# Neural-network predictions for known or invented materials

BaNi2BiSb (No. 129) was studied in ML-HSE06, where its predicted energy band gap equals 0.00 eV. Within an ML model of an optimally tuned hybrid with spin-orbit coupling, SrZnGa2S5 (No. 4) is found to have a predicted energy band gap of 4.15 eV.